Surrogate-model predictions

Calcium replacing zirconium adjacent to the zirconium vacancy in monoclinic O2Zr was studied in ML-predicted HSE06 (remark: shallow levels aren't counted), where its (4-/6-) thermodynamic transition level above the valence band edge equals 2.67 eV.
Within ML-HSE06, Mg on Si's site next to Sn on Si's site in beta-Si3N4 (P63/m) (remark: shallow levels aren't counted) is found to have a (0/-) thermodynamic transition level above the valence band edge of 0.83 eV.